Neural-network predictions for known or invented materials (not calculations).

* amorphous Ta0.9La0.1O2.4 on InGaAs2: ML-r2SCAN with hybrid band edges (remark: a learned potential made the glass; this method failed a lab check) conduction band discontinuity (Ta₀.₉La₀.₁O₂.₄ relative to InGaAs₂) 2.11 eV